Estimated by a model fitted to DFT

Dy(0001) grown on Zn(0001) / surrogate r2SCAN+rVV10 / interface separation energy: 2.2 J/m²
SrTiO$_{3}$(100) grown on Li$_{2}$S(110) / surrogate r2SCAN+rVV10 / interface separation energy: 1.13 J/m²
ZrIr$_{3}$(100) grown on CaZn$_{2}$As$_{2}$(10$\bar{1}$1) / surrogate r2SCAN+rVV10 (remark: this method failed a lab check: work of separation) / interface separation energy: 3.04 J/m²
Y$_{2}$C(0001) grown on Ta(110) / surrogate r2SCAN+rVV10 / interface separation energy: 2.85 J/m²
Th(111) grown on Pd$_{2}$B(010) / surrogate r2SCAN+rVV10 / interface separation energy: 3.34 J/m²
R-3 ZnPtF6(01-12) on P63/mmc BaNiO3(10-10) / surrogate r2SCAN+rVV10 / interface separation energy: 0.92 J/m²
Ni$_{3}$Ge(110) grown on Bi$_{4}$Si$_{3}$O$_{12}$(110) / surrogate r2SCAN+rVV10 (remark: this method failed a lab check: work of separation) / interface separation energy: 1.5 J/m²
CoSi(110) grown on CuGaTe$_{2}$(110) / surrogate r2SCAN+rVV10 (remark: this method failed a lab check: work of separation) / interface separation energy: 1.16 J/m²